Estimates from a network trained on simulations for real and hypothetical materials (not calculations):

CaMgZnP2 (space group P3m1, trigonal), at 300 K by ML-r²SCAN+rVV10 → 90% quantile of the κL-weighted phonon frequency distribution 168 cm⁻¹
Sr3Te2Se (space group I4/mmm, tetragonal), at 300 K by ML-r²SCAN+rVV10 → 90% quantile of the κL-weighted phonon frequency distribution 101 cm⁻¹
MoS3 (space group C2/m, monoclinic), at 300 K by ML-r²SCAN+rVV10 → 90% quantile of the κL-weighted phonon frequency distribution 174 cm⁻¹
Cd2AsP4 (space group Pnma, orthorhombic), at 300 K by ML-r²SCAN → 90% quantile of the κL-weighted phonon frequency distribution 98 cm⁻¹